formula, theory, remark, result
GaN(000-1) covered by PtSb, ML-r²SCAN with HSE06 band edges, this method failed a lab check, Schottky barrier Φ_n 1.8 eV
Pd(001)/VB(101) (CrB structure) interface, ML-r²SCAN+rVV10, this method failed a lab check, work of separation 4.4 J/m²